Estimates, from a fitted model

ML-estimated band gap [eV]
NaSb2Bi3S10 = 1.2
B12SnO20 = 5.3
Cs2ZnGe2Se6 = 2.2
tetragonal Sr0.3Ca0.288Fe0.012MoPb0.4O4 (I41/a, no. 88) = 3.3
silver aluminum europium oxide AgAl0.9Eu0.1O2 = 3.2
magnesium cerium indium sulfide Mg2CeInS5 = 2.3
BeTe0.95S0.05 = 2.8
NaGdTe4O10 = 3.8